ML-r²SCAN predicts that FePdPt2O6 [Cmmm, No. 65] (remark: without LO-TO splitting) has a highest optical phonon frequency at Γ of 726 cm^-1.

ML-r²SCAN predicts that Ru3Al2B2 [Cmmm, No. 65] (remark: without LO-TO splitting) has a highest optical phonon frequency at Γ of 777 cm^-1.

ML-r²SCAN gives SrAg2P4O12 [P4/nbm, No. 125] (remark: without LO-TO splitting) a highest optical phonon frequency at Γ of 1255 cm^-1.

ML-r²SCAN+rVV10 predicts that HgSb2F12 [P-1, No. 2] (remark: without LO-TO splitting) has a highest optical phonon frequency at Γ of 688 cm^-1.

ML-r²SCAN+rVV10 predicts that BaCa2SbP [P4mm, No. 99] (remark: without LO-TO splitting) has a highest optical phonon frequency at Γ of 285 cm^-1.

ML-r²SCAN+rVV10 gives NaMnBi [P4/nmm] (remark: without LO-TO splitting) a highest optical phonon frequency at Γ of 195 cm^-1.

ML-r²SCAN+rVV10 gives PtS2O6Sr2 [P-3] (remark: without LO-TO splitting) a highest optical phonon frequency at Γ of 1034 cm^-1.

ML-r²SCANh gives dicerium trioxide [Pbcn, No. 60] (remark: without LO-TO splitting) a highest optical phonon frequency at Γ of 533 cm^-1.

ML-r²SCAN gives In2V2O7 [P-1] (remark: without LO-TO splitting) a highest optical phonon frequency at Γ of 808 cm^-1.

ML-r²SCAN+U predicts that Ca5MnV2O8 [R-3, No. 148] (remark: without LO-TO splitting) has a highest optical phonon frequency at Γ of 568 cm^-1.

ML-r²SCAN gives copper(II) metaborate [I41/amd, No. 141] (remark: without LO-TO splitting) a highest optical phonon frequency at Γ of 1174 cm^-1.

ML-r²SCAN+U predicts that ZnTi(PO4)2 [P21/m, No. 11] (remark: without LO-TO splitting) has a highest optical phonon frequency at Γ of 1229 cm^-1.

ML-r²SCAN gives Zn5Ga6Ge7 [P4mm] (remark: without LO-TO splitting) a highest optical phonon frequency at Γ of 237 cm^-1.

ML-r²SCAN gives Ca5TiO6 [C2/m, No. 12] (remark: without LO-TO splitting) a highest optical phonon frequency at Γ of 501 cm^-1.

ML-r²SCAN+U gives AgZnNiF6 [C2/c, No. 15] (remark: without LO-TO splitting) a highest optical phonon frequency at Γ of 471 cm^-1.

ML-r²SCAN+U predicts that chromium(III) molybdate [Pbcn, No. 60] (remark: without LO-TO splitting) has a highest optical phonon frequency at Γ of 1023 cm^-1.

ML-r²SCAN predicts that BaSc2Ga4TiO12 [P-1] (remark: without LO-TO splitting) has a highest optical phonon frequency at Γ of 783 cm^-1.

ML-r²SCAN gives Gd2Mn2O7 [P42/mcm, No. 132] (remark: without LO-TO splitting) a highest optical phonon frequency at Γ of 721 cm^-1.

ML-r²SCAN+rVV10 predicts that Ca2Y2Te5 [P-3m1, No. 164] (remark: without LO-TO splitting) has a highest optical phonon frequency at Γ of 226 cm^-1.

ML-r²SCAN+rVV10 predicts that actinium oxide iodide [P4/nmm, No. 129] (remark: without LO-TO splitting) has a highest optical phonon frequency at Γ of 426 cm^-1.

ML-r²SCAN predicts that Li8BePdWCl2O13 [C2/m, No. 12] (remark: without LO-TO splitting) has a highest optical phonon frequency at Γ of 978 cm^-1.

ML-r²SCAN predicts that Ba12HfO8(O2)6 [I4/mmm, No. 139] (remark: without LO-TO splitting) has a highest optical phonon frequency at Γ of 952 cm^-1.

ML-r²SCAN+rVV10 gives Tl4EuP2S8 [Ibam, No. 72] (remark: without LO-TO splitting) a highest optical phonon frequency at Γ of 561 cm^-1.

ML-r²SCAN gives ErYGa2O6 [Pmc21] (remark: without LO-TO splitting) a highest optical phonon frequency at Γ of 684 cm^-1.

ML-r²SCAN+rVV10 predicts that KAlS2 [I4/mcm, No. 140] (remark: without LO-TO splitting) has a highest optical phonon frequency at Γ of 497 cm^-1.

ML-r²SCAN+rVV10 predicts that Rb2Ag2VTe4 [C222, No. 21] (remark: without LO-TO splitting) has a highest optical phonon frequency at Γ of 250 cm^-1.

ML-r²SCAN+U gives CaFeRuO6 [P312, No. 149] (remark: without LO-TO splitting) a highest optical phonon frequency at Γ of 696 cm^-1.

ML-r²SCAN+U gives MgSc2CrO7 [I4/mmm, No. 139] (remark: without LO-TO splitting) a highest optical phonon frequency at Γ of 936 cm^-1.

ML-r²SCANh predicts that TiBiSbO6 [Cc] (remark: without LO-TO splitting) has a highest optical phonon frequency at Γ of 789 cm^-1.

ML-r²SCAN+rVV10 predicts that Cs2RuO3 [P-62c, No. 190] (remark: without LO-TO splitting) has a highest optical phonon frequency at Γ of 798 cm^-1.

ML-r²SCAN gives Cs2Li2SiSe4 [P-1, No. 2] (remark: without LO-TO splitting) a highest optical phonon frequency at Γ of 470 cm^-1.

ML-r²SCAN gives FrNaF2 [P4/nmm] (remark: without LO-TO splitting) a highest optical phonon frequency at Γ of 319 cm^-1.